Machine-learning estimates, not calculations

Calculations on Fm-3m Ag(111) on I41/amd YSi2(001) with estimated r²SCAN+rVV10 yield a W_sep of 1.87 J m-2.